Estimates from a network trained on simulations (not calculations):

1. GdV(AsO4)2 (space group C2): ML-r2SCAN+U estimated bandgap 1.7 eV
2. MgTe2I6 (space group Fddd): ML-r2SCAN+rVV10 estimated bandgap 1.1 eV